Estimates, from a fitted model

For each compound: ML-estimated volume per atom [Å³]; ML-estimated elastic modulus E [gigapascals]; ML-estimated formation enthalpy [eV per atom]; ML-estimated thermal conductivity [W/(cm K)]; ML-estimated shear modulus [gigapascals]
AlF3NS2Cl5 (space group P-1): 22.4, 15.4, -1.17, 0.0118, 6.1
Pb₀.₀₁₅Ca₀.₂₈₅La₁.₂₅Ba₁.₄₅Cu₃O₆.₄ (space group P4/mmm, No. 123): 14.03, 146, -2.17, 0.0268, 57
Bi₄Sn₇Se₁₃: 27.8, 48.8, -0.42, 0.0065, 19
SrIr₂Ge₂: 18.74, 163, -0.66, 0.268, 67
ErFe₁.₉₄Ru₀.₀₆P₂: 14.05, 206, -0.96, 0.091, 80
Er3Tl4B8: 14.48, 145, -0.31, 0.223, 58
CaCd₂S₅: 22.2, 60, -0.97, 0.0138, 23
BaYScO₄: 14.66, 176, -3.72, 0.0242, 71
Cd₄Mo: 22.8, 78, 0.21, 0.143, 30
K₂NaLuCl₆: 28.0, 27.5, -2.42, 0.0117, 11
CsNa₃B₂Te₅: 33.7, 16.1, -0.56, 0.0077, 6.2
Sn(WO₄)₂: 17.04, 80, -2.11, 0.0447, 30
Ba₄Al₆TeO₁₂: 18.31, 89, -3.27, 0.0242, 35
La21Co8Sb7C12: 22.9, 89, -0.66, 0.0149, 34
PtOF₄: 13.55, 34.8, -1.09, 0.0232, 13
DyP₀.₈₅Al₀.₁₅: 22.7, 133, -1.57, 0.064, 54
Ba₁.₂CrPb₀.₈F₇: 14.75, 64, -3.31, 0.0097, 26
K₆La₃Ta₂Se₃F₁₉: 18.12, 49.6, -3.36, 0.0109, 20
BaSiSe₃: 28.8, 35.7, -1.40, 0.0076, 14
RbHgC₃N₃O₃: 16.66, 19.2, -0.54, 0.0121, 7.4
Rb₅LaMo₄O₁₆: 18.59, 40.0, -2.36, 0.0129, 15
BP₃O₉: 11.82, 84, -2.43, 0.0435, 38
CrSe₀.₉₆Sb₀.₀₄: 18.33, 63, -0.64, 0.0409, 23
Er3NiGe2 (space group Pnma): 21.1, 124, -0.87, 0.0232, 49